Formula  Symmetry  Case  Theory  Remark  Result
Sr6Sc4Sn8TeRh9  P-1  neutral Sr vacancy, Sr-rich  ML-r²SCAN  -  formation energy 2.9 eV
CaZnSi2O6  C2/c, no. 15  substitutional nitrogen impurity at the oxygen site  ML-DD-RSH-CAM  further charges may be stable  transition level above valence band (+1/0) 2.0 eV
Ti7WSnO  C2221, no. 20  -  ML-HSE  -  estimated band gap 0.0 eV
amorphous Ge48As5B47 (at.%)  -  -  ML-r2SCAN+rVV10  a learned potential made the glass  Young's modulus 114 GPa